# Neural-network predictions (not simulated directly)

compound & space group & functional & energy of formation [eV per atom] \\
\hline
SrAu & R$\bar{3}$m & ML-r²SCAN & -0.7 \\